Throughout this document, values are a machine-learned model's estimates of what the named functional would produce, not calculations or measurements. Some random noise has been added.

In the estimated DFT-r2SCAN description of substitutional Zn placed at the RhGa-on-SiGe (110) interface (remark: an idealized interface), the best-site segregation energy is -1.2 eV.
The entry for an extra Ru atom between lattice sites at the Hf2Ga/SiGe (001) interface (remark: an idealized interface) records the estimated DFT-r2SCAN interfacial segregation energy (energy at the preferred interface site, taking the semiconductor interior as zero) as -1.9 eV.
Estimated DFT-r2SCAN | the TaSi2/SiGe (110) interface with an interstitial Fe atom (remark: an idealized interface) | segregation energy per atom (most stable interface position minus a position inside the semiconductor) | -2.8 eV
The short answer is that the estimated DFT-HSE06 binding energy (positive if they attract) (between neutral defects) for interstitial Ta next to interstitial Zr in zinc-blende GaSb (F-43m) is 0.4 eV.
